Surrogate-model predictions

estimated HSE06 gives a selenium atom occupying a silicon site beside gallium on the silicon site in diamond cubic Si a binding energy of the +1 complex of 1.41 eV.
estimated HSE06 gives the Be_Ti-P_Ti complex in anatase TiO2 in I41/amd (remark: shallow levels aren't counted) a +2/+1 charge-state transition energy above the VBM of 0.74 eV.
estimated HSE06 predicts that the nearest-neighbour configuration of a single N atom replacing C and the Cl interstitial in C in Fd-3m (remark: shallow levels aren't counted) has a ε(+2/+1) above the valence band maximum of 0.64 eV.
estimated HSE06 predicts that the In_La-C_i pair in hexagonal La2O3 in P-3m1 (remark: shallow levels aren't counted) has a position of the +4/+2 level above the VBM of 2.83 eV.
ML-predicted HSE06 predicts that a complex of substitutional Se on the C site and substitutional Cd on the C site at nearest-neighbour separation in 3C-SiC in F-43m has a binding energy when E_F lies at the valence band's top of -0.69 eV.
ML-estimated r2SCAN predicts that the +3 state of diffusing Cl interstitials in LaAlO3 in R-3c (rhombohedral) has an energy barrier for diffusion (excluding formation) of 2.04 eV.
surrogate HSE06 gives I on O's site next to interstitial Cu in Hf0.5Zr0.5O2 in hafnia's polar orthorhombic form, with Hf and Zr in alternate (001) planes a complex binding energy for total charge +3 of 0 eV.
ML-HSE06 gives migration of interstitial C in GaP in F-43m (zinc-blende, charge -1) a kinetic barrier to long-range diffusion of 1 eV.
estimated HSE06 gives the Al_Zr-V_Zr complex in monoclinic ZrO2 a charge-neutral pair binding energy of 1.09 eV.
ML-predicted HSE06 predicts that a nearest-neighbor pair of Y substituting for In and an Al_In substitution in bixbyite In2O3 in Ia-3 has a defect-pair binding energy for Al_In(+1) + Y_In(0) → Al_In–Y_In(+1) of 0.15 eV.
estimated HSE06 predicts that Mo substituting for Ga paired with Sn substituting for Ga in monoclinic Ga2O3 has a binding energy associated with Mo_Ga(+1) + Sn_Ga(+1) → Mo_Ga–Sn_Ga(+2) of -0.37 eV.
ML-estimated HSE06 predicts that an extra, interstitial carbon atom beside sulfur substituting for oxygen in monoclinic HfO2 (remark: shallow levels aren't counted) has a (+4/+2) level measured from the valence band maximum of 2.86 eV.
ML-predicted HSE06 predicts that a nearest-neighbor pair of Ge at a Si site and substitutional Be on the Si sublattice in α-quartz SiO2 in P3221 has a stabilization energy of the pair in Be_Si(-1) + Ge_Si(0) → Be_Si–Ge_Si(-1) of 0.15 eV.
ML-predicted HSE06 gives the Al_Ge-Se_Ge pair in germanium a binding energy (positive if they attract) (Fermi level at mid-gap) of 1 eV.
surrogate r2SCAN gives Al atom at an interstitial site carrying total charge +3 in Cu2O in Pn-3m (cuprite) a diffusion barrier of 0.71 eV.
estimated HSE06 gives a Ni atom at an interstitial site beside Mo at a Ge site in rutile GeO2 (remark: shallow levels aren't counted) a +1/0 level, VBM-referenced of 3.01 eV.